These calculated values have been blurred a little, so none is exact

With approximate HSE06, we obtain for a C atom occupying a Si site next to a P_Si substitution in zinc-blende SiGe (an ordered alloy) (remark: C_Si–P_Si(+1) can rearrange into a lower defect; C_Si–P_Si(0) can rearrange into a lower defect; at or just beyond a band edge in HSE06) a +1/0 thermodynamic level below the CBM of -0.56 eV. Calculations on C on O's site next to interstitial Cu in α-Al2O3 with approximate HSE06 (remark: a level of C_O–Cu_i may be missing) yield a +1/0 level below the conduction band minimum of 4.63 eV. With approximate HSE06, we obtain for the Ca_Al-Li_Al complex in wurtzite AlN (remark: the host may rearrange around Ca_Al–Li_Al(+2); the host may rearrange around Ca_Al–Li_Al(+1)) an energy of the +2/+1 transition below the conduction band bottom of 5.6 eV. Calculations on molybdenum in place of one indium atom in bixbyite In2O3 with approximate HSE06 yield a distance of the +2/+1 level below the conduction band of 0.29 eV. With approximate HSE06, we obtain for the nearest-neighbour pair of one Ga atom in an interstitial position and S on the O sublattice in β-Ga2O3 (remark: S_O–Ga_i(+7) may not be converged; S_O–Ga_i(+5) may not be converged) a transition level below conduction band (+7/+5) of 3.72 eV. With approximate HSE06, we obtain for the Mn_Ga-S_N pair in wurtzite GaN a charge transition level (+1/0) below the conduction band minimum of 2.28 eV. Calculations on Ti on the Mg sublattice with a single Ga atom replacing Mg as its nearest neighbour in rock-salt MgO with approximate HSE06 yield a transition level below conduction band (+1/-1) of 0.5 eV. Calculations on Hf at a La site beside F on the O site in hexagonal La2O3 with approximate HSE06 yield a +2/+1 transition level relative to the CBM (downward) of 0.17 eV.